Surrogate-model predictions

Pnnm FeAs₂(101) on a F4̄3m LiAlSi(100) substrate was studied in surrogate r2SCAN+rVV10, where its work of separation equals 2.3 J/m².
Within surrogate r2SCAN+rVV10, Im3̄m Nb(100) on a Fm3̄m Pd(100) substrate is found to have a work of separation of 4.6 J/m².
R3̄c Ti₂O₃(112̄0) on a P4/mmm CoPt(001) substrate was studied in surrogate r2SCAN+rVV10, where its work of separation equals 2.9 J/m².
Cmcm TaB(010) on Pmn21 Ag3PS4(100) was studied in surrogate r2SCAN+rVV10 (remark: this method failed a lab check: work of separation), where its work of separation equals 3.1 J/m².
Cmcm HfSi₂(001) on a Pnma Ni₂Ge(100) substrate was studied in surrogate r2SCAN+rVV10, where its work of separation equals 3.2 J/m².
Within surrogate r2SCAN+rVV10, molybdenum disilicide-type WSi₂(101) with a Rh(001) overlayer (remark: this method has passed no lab check, and failed one on pairs that react) is found to have a work of separation of 5 J/m².
Pnma BaCO₃(001) on a F4̄3m GaP(110) substrate was studied in surrogate r2SCAN+rVV10, where its work of separation equals 0.4 J/m².
Within surrogate r2SCAN+rVV10, anti-anatase-type Mo₂N(101) with a V(110) overlayer (remark: this method has passed no lab check, and failed one on pairs that react) is found to have a work of separation of 5.7 J/m².